Approximate values from a learned model for known or invented materials.

ML-r2SCAN meta-GGA predicts that the point defect Vac_{Fe}^{×} in Y5Zr5Fe2Sb4 (No. 55) (Fe-rich) has a ΔEf of 1.0 eV.

ML-r²SCAN+rVV10 gives P63/mmc C(0001) on Pnma Sr3GeO(100) (remark: this method failed a lab check) a work of separation of 0.7 J m-2.

ML-r2SCAN meta-GGA predicts that the (110) surface of Hf9V2Ga2P2C6 (I4/mmm) has a γ_surf of 1.8 J m-2.

ML-r2SCAN meta-GGA predicts that Mn solute in Ag at 550 K has a segregation free energy at grain boundaries (ΔF_seg) of 0.0 eV.